Estimates, from a fitted model

# ML-estimated Debye characteristic temperature [kelvin]; ML-estimated modulus of compression [GPa]; ML-estimated heat of formation [eV/atom]
Ge4Os4Y = 320, 197, -0.33
Be3Bi2Ge6O18 = 400, 95, -2.00
CaSbPd = 250, 73, -0.96
hexagonal Ga2Pt3 (No. 194) = 270, 190, -0.59
As2Hf = 350, 129, -0.85
CuSb = 240, 71, -0.03
CdSnSr = 220, 40.3, -0.52